# A fitted model's guesses for known or invented materials (not calculations)

[ML-r2SCAN meta-GGA] Li2Al4O7 (P-1): static ε_r = 10.2
[ML-r2SCAN and r2SCAN+rVV10] Na2BiSbSe4 (Imma): static ε_r = 85
[ML-r2SCAN meta-GGA] Be2GeS4 (I-42m): static ε_r = 7.8
[ML-PBEsol+U] Mg3ZrO4 (Cmmm): static ε_r = 16.4
[ML-HSE06 hybrid DFT] Ga2Ba7Si2O17 (Cmcm): static ε_r = 16.4
[ML-r2SCAN and r2SCAN+rVV10] Sb24BAs7S48 (Cm): static ε_r = 42.0
[ML-r2SCAN and r2SCAN+rVV10] ZrI4O12 (P4/n): static ε_r = 17.5
[ML-r2SCAN+U and HSE06] Tl4Ca3Sr3Br4O10 (P6_3): static ε_r = 13.2
[ML-r2SCAN and HSE06] Ru6Ni4Ba4O21 (I2_13): static ε_r = 17.0
[ML-r2SCAN meta-GGA] MoCa2O5 (P2_12_12_1): static ε_r = 15.5
[ML-r2SCAN+U, with HSE06's ε∞] HgCuO2 (C2/m): static ε_r = 8.2
[ML-r2SCAN and r2SCAN+rVV10] La2SrTe4 (I422): static ε_r = 18.9
[ML-r2SCAN meta-GGA] Mg2Al3Si11SnP7 (P1): static ε_r = 12.1
[ML-PBE0] NbSc2NaO6 (R-3): static ε_r = 15.7
[ML-HSE06 hybrid DFT] Pd2Bi2O7 (Fd-3m): static ε_r = 31.0
[ML-r2SCAN and r2SCAN+rVV10] In2RbCsS4 (C2/c): static ε_r = 9.0
[ML-r2SCAN meta-GGA] Ni3Na2S4 (P-42_1m): static ε_r = 12.2
[ML-r2SCAN meta-GGA] HgY2O4 (C2/m): static ε_r = 13.5
[ML-r2SCAN+U and HSE06] InCoF6 (P-1): static ε_r = 7.1
[ML-HSEsol] Zn2CdS3 (Cmc2_1): static ε_r = 8.3
[ML-r2SCANh] CrRbO2 (R-3m): static ε_r = 9.7
[ML-r2SCAN meta-GGA] SnKCs3O4 (P-1): static ε_r = 10.0
[ML-r2SCAN+U and HSE06] TbIn3(BO3)4 (R32): static ε_r = 11.6
[ML-r2SCAN meta-GGA] K4TlY3O8 (R-3m): static ε_r = 14.5
[ML-r2SCAN and r2SCAN+rVV10] CuNaS2 (Pnnm): static ε_r = 10.6
[ML-r2SCAN meta-GGA] Al3Sc11Mg6Dy2S30 (R-3m): static ε_r = 12.6
[ML-r2SCAN+U and HSE06] YMgB3O7 (Ama2): static ε_r = 10.4
[ML-HSEsol] Nb2RbPS10 (Pc): static ε_r = 7.9
[ML-HSE06 hybrid DFT] ZnCuAgF6 (P-31c): static ε_r = 10.8
[ML-HSE06 hybrid DFT] Zn2Sb2O7 (Fd-3m): static ε_r = 16.0
[ML-r2SCAN+U and HSE06] PuBa2CsO5 (Ima2): static ε_r = 15.4
[ML-r2SCAN meta-GGA] SnCdUBa2O7 (C2): static ε_r = 28.0